formula, symmetry, method, surface energy γ [J/m2]
tetragonal CoTi2(110), "I4/mmm, tetragonal", ML-r²SCAN, 2.20